Crystal  Space group  Functional  Density of electronic states at εF [per eV per atom]
tetragonal intermetallic AuNbNi14  #123  ML-DFT-r2SCAN  1.07